Estimated by a model fitted to DFT

ML-hybrid DFT (HSE06) run on diamond cubic Si, Be–Sn defect pair (Be_Si–Sn_Si) finished: E_bind (Fermi level at the conduction band minimum, isolated defects minus complex) = 0.07 eV